According to ML-r2SCAN+rVV10 with HSE06 band edges, Pnma TiB(001) on C2/m Y2Si2O7(110), fit 2 (remark: this method failed a lab check) has a φ_Bn of 1.6 eV. At the ML-DFT (r2SCAN) level, Cu3Lu/SiO2 (remark: a learned potential made the glass) shows an unrelaxed work of separation of 1.7 J/m².